a-Si0.53Al0.47O1.156N0.406 / ML-r²SCAN+rVV10 (remark: a learned potential made the glass) / formation energy -2.5 eV per atom